Crystal & Symmetry & Functional & Bulk elastic modulus [GPa] \\
\hline
Li12PrPaPb4O18 & P2_1 & ML-r2SCAN & 84 \\
Mg2Al4Hg3Rh & Im-3m & ML-r2SCAN & 80 \\
Ag3As2 & Pbcm & ML-r2SCAN+rVV10 & 83 \\
NiSb2O6 & P321 & ML-r2SCAN & 197 \\
Ra2CrNbTe6 & Fm-3m & ML-r2SCAN+U & 46.0 \\
C16H12Cl2CoP8 & P-1 & ML-r2SCAN+rVV10 & 15.3 \\
CaLaPd4GeSi3 & P2_1/m & ML-PBEsol & 120 \\
LiCaAlAs2 & P-1 & ML-r2SCAN & 51.6 \\
CuMgGaSe3 & I-42d & ML-r2SCAN+rVV10 & 64 \\
ZrV7O20 & P1 & ML-r2SCAN & 39.2 \\
Hf3Nb2N6 & C2/m & ML-r2SCAN & 248 \\
MgRu5 & C2 & ML-r2SCAN & 245 \\
Y3CoSn & P2_1/m & ML-r2SCAN & 60 \\
Ba2LaSnS5 & P4/mmm & ML-r2SCAN+rVV10 & 50.3 \\
SrGe6N8 & Imm2 & ML-r2SCAN & 122 \\
Nb2Be & I4/mcm & ML-r2SCAN & 173 \\